Properties predicted by machine learning for real and hypothetical materials (not first-principles results)

ML-DFT (PBEsol) gives AlBa8 (I4/mmm, #139) a net magnetization of 0.002 μB per atom.